| crystal | functional | remark | effective metal work function [eV] |
|---|---|---|---|
| a-HfO2 covered by crystalline Zn | ML-r2SCAN meta-GGA | a learned potential made the glass; this method failed a lab check | 3.96 |
| a-Al2O3 covered by Ni3Tc | ML-r2SCAN meta-GGA | a learned potential made the glass; this method failed a lab check | 4.45 |
| CuSi on amorphous Al2O3 | ML-r2SCAN meta-GGA | a learned potential made the glass; this method failed a lab check | 4.21 |
| a-ZrO2 covered by Fe3Tc | ML-r2SCAN meta-GGA | a learned potential made the glass; this method failed a lab check | 4.32 |